ML-r2SCAN with HSE06 band edges gives substitutional S on the F site in orthorhombic Mg5(PrO3)3F [Pnma] (remark: further charges may be stable; 4f levels left out) a transition level above valence band (0/-1) of 1.45 eV. ML-r2SCAN+rVV10 with HSE06 band edges predicts that the tetragonal CaWO4(101)/cubic AlP(110) heterojunction has a valence offset (film less substrate) of -2.80 eV. an ML model of a dielectric-dependent hybrid with spin–orbit coupling gives the CaTi0.5Hf0.5O3/AgNbO3 heterojunction grown on LaGaO3(001) (remark: this method failed a lab check) a hole barrier from the first layer into the second of -1.18 eV. ML-r2SCAN+rVV10 gives rhombohedral PdGeSe(10-11) surface [R3] a surface energy of 1.04 J/m2. ML-G0W0 with spin-orbit coupling gives monoclinic Sr3TeSe2 [Cc] an estimated band gap of 3.75 eV. ML-r2SCAN with HSE06 band edges gives the VPd3/In2AsP(110) interface (remark: this method failed a lab check) an electron barrier of 0.00 eV. ML-r2SCAN with HSE06's shift predicts that a-Si31Sb33Ti36 (remark: a learned potential made the glass; this method failed a lab check) has an estimated Tauc gap of 1.85 eV. ML-r2SCAN+rVV10 gives monoclinic CdAl3Sb5 [C2] (temperature: 300) a mean lattice thermal conductivity with one isotope of each element at 300 K by the Boltzmann equation in r2SCAN of 5.6 W/(m K). ML-HSE06 predicts that Pd vacancy in RaPd4O9 [P321] (remark: further charges may be stable) has a transition level above valence band (+1/0) of 0.78 eV. ML-r2SCAN+rVV10 gives monoclinic ZrRhSe [C2/m] a formation energy of -1.04 eV/atom. ML-r2SCAN+rVV10 predicts that Th2SiO6 [P-1] has an estimated band gap of 5.07 eV. ML-r2SCAN+rVV10 predicts that the tetragonal ZrH2(101)/hexagonal InGaO3(11-20) interface (remark: this method failed a lab check) has a work of separation of 1.91 J/m². ML-r2SCAN+rVV10 with HSE06 band edges predicts that the monoclinic Ta2O5(110)/cubic AlP(111)B heterojunction, fit 2 has a valence offset (film less substrate) of -2.71 eV. ML-HSE06 gives cubic La2Pd2O7 [Fd-3m] an estimated band gap of 1.95 eV. ML-r2SCAN+rVV10 predicts that the rhombohedral BaNiF6(10-10)/tetragonal Ti5Si4(001) interface (remark: this method failed a lab check) has a work of separation of 4.41 J/m². ML-r2SCAN gives orthorhombic Ba3Au4Ge4(105) surface [Immm] a work function of 3.20 eV. ML-PBEsol+U gives FeRe(BO3)2 [R-3] a static dielectric constant of 12.6. ML-r2SCAN with HSE06 band edges predicts that the TiZn2/AlGaN2(10-10) interface (remark: this method failed a lab check) has an electron barrier of 1.40 eV. ML-r2SCAN gives TiTe [I41md] a mean linear thermal expansion at 300 K of 10.9 ppm/K. ML-HSE06 gives Fr3VH7 [Fmm2] an estimated band gap of 2.86 eV. ML-r2SCAN+rVV10 predicts that I4/m Ti5Te4(110) on R-3 In6WO12(12-3-1) (remark: this method failed a lab check) has a work of separation of 1.39 J/m². ML-r2SCAN predicts that a ScY electrode on amorphous ZrO2 (remark: a learned potential made the glass; this method failed a lab check) has an effective work function of 3.58 eV. ML-PBEsol gives monoclinic Zr6Sn2Ir2SO4(001) surface [P2_1] a work function of 4.00 eV. ML-RPBE predicts that the (10-11) surface of Mn3Si2Ni3Ge6 [R-3m] has an adsorption energy of CO by RPBE of -0.90 eV.